{"formula": "Rb3Pa2NbB6O18", "sg": "P1", "xc": "ML-r2SCAN+U", "remark": "without LO-TO splitting", "highest zone-center phonon [cm-1]": 1481}
{"formula": "intermetallic KNaTlBi", "sg": "P-1", "xc": "ML-r²SCAN", "remark": "without LO-TO splitting", "highest zone-center phonon [cm-1]": 152}
{"formula": "Ga2Si4O11", "sg": "P-1", "xc": "ML-r2SCAN+U", "remark": "without LO-TO splitting", "highest zone-center phonon [cm-1]": 1204}
{"formula": "Ti2MnRh", "sg": "P4/mmm", "xc": "ML-r²SCAN", "remark": "without LO-TO splitting", "highest zone-center phonon [cm-1]": 318}